Predictions of a model fitted to DFT (not first-principles results)

[ML-r2SCAN+rVV10] amorphous Si55Al25Sr11Li9 oxide (remark: a learned potential made the glass): energy of formation = -3.07 eV atom⁻¹
[ML-r2SCAN+rVV10] amorphous Te77As23 oxide (remark: a learned potential made the glass): energy of formation = -1.17 eV atom⁻¹